ML estimates for real and hypothetical materials (not simulated directly).

* a-Y-Ge-Sc-O (cation ratio Y:Ge:Sc = 58:35:7): ML-DFT-r2SCAN (remark: a learned potential made the glass) formation energy -3.1 eV/atom
* ytterbium tin antimonide (YbSnSb) [P4/nmm]: ML-r2SCAN+rVV10 formation energy -0.7 eV per atom
* strontium iron copper selenide (Sr2Fe3CuSe6) [R32], (0001)-oriented surface, from the bulk band edges: ML-DFT-HSE06 ionization energy 5.8 eV
* zinc oxide [P6_3mc], O-site Cl: ML-DFT-HSE06 (remark: further charges may be stable) transition level above valence band (+1/0) 2.5 eV
* Pt8CuGa2 [C2/m], (10-1) surface: ML-DFT-r2SCAN work function 5.2 eV
* niobium(110)/gallium(II) sulfide monolayer contact: ML-r2SCAN+rVV10 unrelaxed work of separation 4.6 J/m²
* Co-Rh compound Co5Rh [Cm], (111)-oriented surface: ML-DFT-PBEsol surface energy 2.7 J/m²
* Sr2Ni4SnAs3 [P4/mmm]: ML-DFT-r2SCAN plasma frequency 4.2 eV
* aluminum arsenide (110) covered by tantalum nitride (10-10) [P-62m]: ML-r2SCAN+rVV10 with HSE06 band edges (remark: this method failed a lab check) electron barrier 0.9 eV
* tantalum vanadium iron boride (Ta2VFe5B2) [P4/mbm], (211)-oriented surface: ML-DFT-PBEsol surface energy 3.6 J/m²
* dicalcium nitride/InAlAs2(001) Schottky contact: ML-DFT-r2SCAN interface energy -0.8 J/m²
* Li2Y30Zn3Ag25 [Amm2], (122) surface: ML-DFT-r2SCAN work function 3.3 eV